Values estimated by a neural network for materials that may not exist (not first-principles results).

| crystal | space group | case | functional | remark | result |
|---|---|---|---|---|---|
| RbAlSiO4 | Pna21 | - | ML-hybrid DFT (HSE06) | - | ε∞ 2.33 |
| PdPtBi4 | P4/mmm | (101) slab | ML-r²SCAN+rVV10 | - | surface energy γ 0.66 J m-2 |
| Ca5Ni2As | P4/mmm | - | ML-DFT (r2SCAN) | - | ħω_p 2.43 eV |
| BaTiNb2O8 | C2/m | - | ML-DFT (r2SCAN) | - | formation energy from the elements -3.09 eV per atom |
| Na2Mo7Ni12 | Cm | (001) slab | ML-DFT (r2SCAN) | - | surface energy γ 0.51 J m-2 |
| YAlIn11Ir4 | P4/mmm | - | ML-DFT (PBEsol) | - | bulk elastic modulus 102 GPa |
| Y2PtAu2 | I4/mmm | - | ML-DFT (r2SCAN) | - | bulk elastic modulus 108 GPa |
| Pr2PdO4 | Cmce | (041) slab, from the bulk band edges | ML-DFT (r2SCAN) | 4f levels left out | valence band maximum below the vacuum level 4.70 eV |
| Zr4Sc3V3N8 | P2_1/c | - | ML-hybrid DFT (HSE06) | - | estimated energy gap 0.00 eV |
| Si0.8125Ge0.0625Sn0.125/Ge0.46875Si0.53125 heterojunction (substrate: S(001)) | - | - | ML-HSE06+SOC | this method failed a lab check | Ec(second layer) - Ec(first layer) 0.16 eV |
| monolayer MoSi2N4 on VTe2 | - | - | ML-r²SCAN+rVV10 | - | Wad (unrelaxed) 0.29 J m-2 |
| NaTbP2Te6 | P-1 | (011) slab, from the bulk band edges | ML-hybrid DFT (HSE06) | 4f levels left out | valence band maximum below the vacuum level 5.42 eV |
| NiAuF | Cmc21 | - | ML-hybrid DFT (HSE06) | - | estimated energy gap 0.00 eV |
| Cd0.625Mg0.375S0.4375Se0.5625/Al0.125Ga0.875As0.625P0.375 heterojunction (substrate: GaAs0.125P0.875(001)) | - | - | ML-HSE06+SOC | this method failed a lab check | Ec(second layer) - Ec(first layer) 0.69 eV |
| bismuth oxybromide monolayer/iridium ditelluride | - | - | ML-r²SCAN+rVV10 with HSE06 band edges | this method failed a lab check | n-type SBH 0.17 eV |
| Li8N2Se | I4_1md | substitutional yttrium impurity at the lithium site | ML-DD-RSH-CAM | further charges may be stable | charge-state transition level (+/0) referenced to the VBM 3.46 eV |
| Ag2HgGeSe2S2 | P1 | - | ML-DFT (r2SCAN) | - | ion-clamped dielectric constant (r²SCAN) 8.4 |
| HgF2·2H2O | I-4m2 | (001) slab | ML-r²SCAN+rVV10 | - | valence band maximum below the vacuum level 7.70 eV |
| PtCr2Se6 | P-31m | neutral platinum vacancy defect, in the platinum-rich limit | ML-r²SCAN+rVV10 | - | formation energy E_f 2.95 eV |
| Sr2In2Se5 | P4/mbm | - | ML-r²SCAN+rVV10 | - | formation energy from the elements -1.39 eV per atom |
| Pr2W3O12 | C2/c | - | ML-DFT (r2SCAN) | - | εs 10.6 |
| thorium dioxide (110) [Fm-3m] with a magnesium (0001) [P6_3/mmc] overlayer | - | - | ML-r²SCAN+rVV10 | this method failed a lab check | work of separation per unit area 0.83 J m-2 |
| La6AsP5 | C2/m | - | ML-r²SCAN+rVV10 | - | estimated energy gap 0.00 eV |
| non-crystalline 79.6SiO2-12.9ZrO2-4.8Al2O3-2.7B2O3 (mol%) | - | - | ML-DFT (r2SCAN) | a learned potential made the glass | DC dielectric constant 4.93 |
| Ba4Nb3AgMo3O7 | Cmcm | (131) surface | ML-DFT (r2SCAN) | - | surface energy γ 1.09 J m-2 |
| Ti2AlC on CdTe(110) | - | - | ML-DFT (r2SCAN) | - | interface energy per unit area 0.03 J m-2 |
| Zr | P63/mmc | dilute Ge solute | ML-DFT (r2SCAN) | - | solution energy relative to the elemental solute -1.07 eV |
| AgAl3As2Se2 | P-4m2 | substitutional vanadium impurity at the aluminum site | ML-DD-RSH-CAM | further charges may be stable | charge-state transition level (0/-) referenced to the VBM 1.24 eV |
| CdHf(BO3)2 | R-3 | - | ML-DFT (r2SCAN) | - | ion-clamped dielectric constant (r²SCAN) 3.52 |
| BiTaS4 | Ibca | sulfur vacancy defect, defect formation energy minimized over growth conditions | ML-r²SCAN+rVV10 with HSE06 band edges | further charges may be stable | E_form (EF at midgap) 0.01 eV |
| LaAl0.5Sc0.5O3/AgTaO3 on PbHf0.75Ti0.25O3(001) | - | - | an ML model of a dielectric-dependent hybrid+SOC | this method failed a lab check | Ec(second layer) - Ec(first layer) -2.33 eV |
| non-crystalline 74SiO2-26HfO2 (mol%) | - | - | ML-r²SCAN+rVV10 | a learned potential made the glass | density 3.77 g/cm^3 |